Estimates for ideal, clean interfaces

hcp Os(0001) on a B2 ErMg(100) substrate by ML-r2SCAN+rVV10 -> work of separation per unit area 3.84 J m-2
cubic ScSb(100) on a 1T-PtTe2(0001) substrate by ML-r2SCAN+rVV10 -> work of separation per unit area 0.46 J m-2
WC-type MoP(10-10) on an orthorhombic LiC(011) substrate by ML-r2SCAN+rVV10 (remark: this method failed a lab check: work of separation) -> work of separation per unit area 0.78 J m-2
cubic LaPb3(100) on a rhombohedral GaBO3(10-14) substrate by ML-r2SCAN+rVV10 (remark: this method failed a lab check: work of separation) -> work of separation per unit area 0.98 J m-2
hexagonal VP(10-10) on a trigonal Ta2C(01-11) substrate by ML-r2SCAN+rVV10 -> work of separation per unit area 2.91 J m-2
tetragonal Cr5B3(112) on a scheelite CaWO4(101) substrate by ML-r2SCAN+rVV10 (remark: this method failed a lab check: work of separation) -> work of separation per unit area 1.46 J m-2
AgMg(110)/B-terminated AlB2(0001) by ML-r2SCAN+rVV10 (remark: this method has passed no lab check, and failed one on pairs that react) -> interface separation energy 2.43 J m-2
cubic FeCo(110) on an orthorhombic P2O5(100) substrate by ML-r2SCAN+rVV10 (remark: this method failed a lab check: work of separation) -> work of separation per unit area 0.55 J m-2